Machine-learning estimates, not calculations

Q: What does ML-predicted HSE give for a defect pair of iron incorporated on the gallium sublattice and strontium incorporated on the gallium sublattice (Fe(Ga)–Sr(Ga)) in wurtzite GaN in P63mc, no. 186?
A: The binding energy (positive if they attract) (between neutral defects) is 0.41 eV.

Q: What does ML-HSE give for a defect pair of tin incorporated on the boron sublattice and a sodium interstitial defect (Sn(B)–Na(i)) in h-BN in P63/mmc, no. 194?
A: The binding energy (positive if they attract) (Sn_B(-1) + Na_i(+1) → Sn_B–Na_i(0)) is 2.09 eV.

Task: estimate the estimated HSE result for a defect pair of sodium incorporated on the hafnium sublattice and phosphorus incorporated on the oxygen sublattice (Na(Hf)–P(O)) in m-HfO2.
Answer: binding energy (positive if they attract) (Na_Hf(-3) + P_O(+1) → Na_Hf–P_O(-2)) 1.63 eV

Q: What does ML-estimated HSE give for a defect pair of molybdenum incorporated on the aluminum sublattice and the aluminum vacancy (Mo(Al)–V(Al)) in 2H-AlN (remark: shallow levels aren't counted)?
A: The transition level above valence band (+1/0) is 1.68 eV.